Calculated results with some random noise added

compound; symmetry; system; functional; remark; result
InGaZnO₄; No. 10; complex formed by a substitutional N impurity at the O site and a substitutional Si impurity at the Ga site (N_{O}–Si_{Ga}), modeled as an ordered alloy; approximate DFT-HSE06; -; binding energy (positive if they attract) (N_O(-1) + Si_Ga(+1) → N_O–Si_Ga(0)) 0.61 eV
hexagonal La₂O₃; No. 164; complex formed by a substitutional Ge impurity at the La site and a substitutional Ge impurity at the La site (Ge_{La}–Ge_{La}); approximate DFT-HSE06; -; binding energy (positive if they attract) (Fermi level at mid-gap) 0.27 eV
low quartz (SiO₂); -; complex formed by a substitutional P impurity at the Si site and a substitutional Sn impurity at the Si site (P_{Si}–Sn_{Si}); approximate DFT-HSE06; the host may rearrange around P_Si–Sn_Si(-1); binding energy (positive if they attract) (P_Si(-1) + Sn_Si(0) → P_Si–Sn_Si(-1)) 1.93 eV
monoclinic HfO₂; -; complex formed by a substitutional C impurity at the O site and a Cu interstitial defect (C_{O}–Cuᵢ); approximate DFT-HSE06; a level of C_O–Cu_i may be missing; binding energy (positive if they attract) (C_O(-2) + Cu_i(+1) → C_O–Cu_i(-1)) 2.01 eV
hexagonal BN; -; complex formed by a substitutional Si impurity at the B site and a N monovacancy (Si_{B}–V_{N}); approximate DFT-HSE06; -; binding energy (positive if they attract) (Si_B(-1) + v_N(-1) → Si_B–v_N(-2)) 3.78 eV
4H-SiC; -; complex formed by a substitutional B impurity at the Si site and a Si monovacancy (B_{Si}–V_{Si}); approximate DFT-HSE06; "B_Si–v_Si(0) can rearrange into a lower defect; B_Si–v_Si can rearrange into a lower defect; v_Si can rearrange into a lower defect"; binding energy (positive if they attract) (B_Si(0) + v_Si(0) → B_Si–v_Si(0)) 0.74 eV
GaN; -; complex formed by a substitutional Mg impurity at the Ga site and a F interstitial defect (Mg_{Ga}–Fᵢ); approximate DFT-HSE06; "Mg_Ga–F_i can rearrange into a lower defect; F_i can rearrange into a lower defect"; binding energy (positive if they attract) (Mg_Ga(-1) + F_i(0) → Mg_Ga–F_i(-1)) 0.59 eV
monoclinic ZrO2; P21/c; Ga on Zr's site next to Y on Zr's site; approximate DFT-HSE06; "the host may rearrange around Ga_Zr–Y_Zr(0); the host may rearrange around Ga_Zr(+2); the host may rearrange around Y_Zr(+1)"; binding energy (positive if they attract) (Fermi level at the host's own trapped hole's level) 1.16 eV
α-Al2O3; R-3c; N on O's site next to interstitial H; approximate DFT-HSE06; -; binding energy (positive if they attract) (between neutral defects) 5.62 eV
Si; -; complex formed by a substitutional Sb impurity and a Ni interstitial defect (Sb_{Si}–Niᵢ); approximate DFT-HSE06; -; binding energy (positive if they attract) (between neutral defects) -0.61 eV
rhombohedral LaAlO₃; -; lanthanum–oxygen divacancy (V_{La}–V_{O}); approximate DFT-HSE06; -; binding energy (positive if they attract) (v_La(-3) + v_O(0) → v_La–v_O(-3)) 0.27 eV
GaAs; -; complex formed by a substitutional B impurity at the Ga site and a substitutional Cu impurity at the Ga site (B_{Ga}–Cu_{Ga}); approximate DFT-HSE06; -; binding energy (positive if they attract) (B_Ga(0) + Cu_Ga(0) → B_Ga–Cu_Ga(0)) -0.1 eV
wurtzite AlN; P63mc; C on N's site next to Ti on Al's site; approximate DFT-HSE06; -; binding energy (positive if they attract) (C_N(-1) + Ti_Al(0) → C_N–Ti_Al(-1)) -0.38 eV
β-Ga₂O₃; No. 12; complex formed by a substitutional S impurity at the O site and a substitutional Zn impurity at the Ga site (S_{O}–Zn_{Ga}); approximate DFT-HSE06; -; binding energy (positive if they attract) (S_O(+2) + Zn_Ga(-1) → S_O–Zn_Ga(+1)) 1.08 eV
CdTe; -; complex formed by a substitutional Cl impurity at the Te site and a substitutional P impurity at the Te site (Cl_{Te}–P_{Te}); approximate DFT-HSE06; "the host may rearrange around Cl_Te–P_Te(+2); the host may rearrange around P_Te(+1)"; binding energy (positive if they attract) (Cl_Te(+1) + P_Te(+1) → Cl_Te–P_Te(+2)) -0.19 eV
GaP; -; complex formed by a substitutional Mg impurity at the Ga site and a P monovacancy (Mg_{Ga}–V_{P}); approximate DFT-HSE06; v_P can rearrange into a lower defect; binding energy (positive if they attract) (Mg_Ga(-1) + v_P(-2) → Mg_Ga–v_P(-3)) -0.09 eV